Neural-network predictions:

ML-r2SCAN+rVV10 run on Ge5InAs (space group P4/mmm) finished: energy of formation = 0.1 eV/atom
ML-r2SCAN meta-GGA run on ScTa2PPt7O2 (space group P3) finished: shear modulus = 57 GPa
ML-r2SCAN meta-GGA run on Na2N2I (space group R-3m) finished: phonon-limited resistivity at 300 K = 60 μΩ cm
ML-r2SCAN meta-GGA run on Nb2Sr7O12 (space group R32) finished: shear modulus = 49 GPa